- SnZn6Al (Cmmm): ML-r2SCAN interband imaginary permittivity ε″ at 0.5 eV 144